Surrogate-model predictions for known or invented materials

Calculations on I4/mmm Tb2O2Te(103) on F-43m InSb(110) with ML-r2SCAN+rVV10 with HSE06 band edges (remark: 4f levels left out) yield a conduction offset (film less substrate) of 0.91 eV.
With ML-DFT-r2SCAN, we obtain for SrCu6As2 (P4/mmm) a reflectance (650 nm) of 52.6 %.
With ML-DFT-r2SCAN, we obtain for hexagonal CaPd2B (P6222, no. 180) an interband ε2 (1.25 eV) of 23.4.
With ML-r2SCAN+U, we obtain for monoclinic Co2OF4 (P21/c, no. 14) a Young's modulus of 121 GPa.